Surrogate-model predictions

compound; method; remark; work of separation [J/m²]
Cr₅B₃(001)/ZrB₁₂(100) interface; estimated r2SCAN+rVV10; -; 6.53
Sn(100)/MgGa₂O₄(001) (spinel structure); estimated r2SCAN+rVV10; this method failed a lab check: a work of adhesion's change between two substrates; 0.44
CoAl(110)/TaN-terminated TaN(0001) (ε-TaN structure); estimated r2SCAN+rVV10; this method has passed no lab check, and failed one on pairs that react; 2.65
PtAl(110)/NiS(022̄1) interface; estimated r2SCAN+rVV10; -; 1.9
Pnma Cs2S(100) on P21/m ZrS3(001); estimated r2SCAN+rVV10; -; 0.4
Mo₅Ge₃(110)/LiI(110) interface; estimated r2SCAN+rVV10; this method failed a lab check: work of separation; 0.7
Im-3m Nb(110) on I-42d CuPN2(100); estimated r2SCAN+rVV10; this method failed a lab check: work of separation; 3.65
NbAu₂(101̄1)/hexagonal CdSe(101̄0) interface; estimated r2SCAN+rVV10; this method failed a lab check: work of separation; 1.29
C2/m Nb2Se(001) on I4/mmm Pt2Si(101); estimated r2SCAN+rVV10; -; 1.59
NiO(100)/ZnGa₂O₄(100) interface; estimated r2SCAN+rVV10; -; 1.33
ThSe(100)/SnSe(100) (Pnma) interface; estimated r2SCAN+rVV10; this method failed a lab check: work of separation; 0.69
AlN(101̄0)/FeAs₂(001) interface; estimated r2SCAN+rVV10; -; 1.96
Pm-3m NbO(100) on Fm-3m Co2MnGa(110); estimated r2SCAN+rVV10; -; 4.07
SrPd₂(100)/Ti₂GaC(0001) interface; estimated r2SCAN+rVV10; -; 3.28
Rb₂HgO₂(101)/Sm₂O₂S(011̄1) interface; estimated r2SCAN+rVV10; -; 0.74
BeF₂(101̄1)/CaI₂(0001) interface; estimated r2SCAN+rVV10; -; 0.17
SrCN₂(011̄2)/CaNb₂O₆(100) interface; estimated r2SCAN+rVV10; -; 0.92
Li(110)/LaOCl(001) (matlockite structure); estimated r2SCAN+rVV10; this method failed a lab check: a work of adhesion's change between two substrates; 0.46
SnO₂(100)/MgCN₂(011̄2) interface; estimated r2SCAN+rVV10; -; 0.68
Fm-3m SnTe(100) on F-43m CdTe(100); estimated r2SCAN+rVV10; -; 0.53
YB₂(101̄1)/Nb₂Se(001) interface; estimated r2SCAN+rVV10; -; 1.66
I4/mmm HfH2(101) on Pna21 MgSiN2(010); estimated r2SCAN+rVV10; this method failed a lab check: work of separation; 1.53
TaN(101̄0) (P6̄m2)/CuGaSe₂(103) interface; estimated r2SCAN+rVV10; this method failed a lab check: work of separation; 0.56
Pd₂₀Te₇(112̄0)/PbTe(110) interface; estimated r2SCAN+rVV10; this method failed a lab check: work of separation; 1.17